- Zr3MoN6 [R3]: ML-r²SCANh (remark: without LO-TO splitting) highest optical phonon frequency at Γ 807 cm^-1
- NiPt(MnO3)2 [R-3]: ML-r²SCAN+U (remark: without LO-TO splitting) highest optical phonon frequency at Γ 639 cm^-1
- KNa2POS3 [Cm]: ML-r²SCANh (remark: without LO-TO splitting) highest optical phonon frequency at Γ 997 cm^-1
- Mn2SnSiAs4 [I-4]: ML-r2SCAN meta-GGA (remark: without LO-TO splitting) highest optical phonon frequency at Γ 353 cm^-1
- LaCrBiSe3O3 [P312]: ML-r2SCAN meta-GGA (remark: without LO-TO splitting) highest optical phonon frequency at Γ 571 cm^-1
- Sm3GaS6 [Pnnm]: ML-r²SCANh (remark: without LO-TO splitting) highest optical phonon frequency at Γ 398 cm^-1
- Tm2Cu2In [Pc]: ML-r2SCAN meta-GGA (remark: without LO-TO splitting) highest optical phonon frequency at Γ 190 cm^-1
- CaCuGe [P4/nmm]: ML-r2SCAN meta-GGA (remark: without LO-TO splitting) highest optical phonon frequency at Γ 229 cm^-1
- SrY2RhO6 [P2_1/c]: ML-r2SCAN meta-GGA (remark: without LO-TO splitting) highest optical phonon frequency at Γ 648 cm^-1
- RbCeSiS4 [P21]: ML-r²SCAN+rVV10 (remark: without LO-TO splitting) highest optical phonon frequency at Γ 571 cm^-1
- Rb2Si2O5 [P1]: ML-r2SCAN meta-GGA (remark: without LO-TO splitting) highest optical phonon frequency at Γ 1126 cm^-1
- SrPb4S5 [P4/n]: ML-HSEsol (remark: without LO-TO splitting) highest optical phonon frequency at Γ 250 cm^-1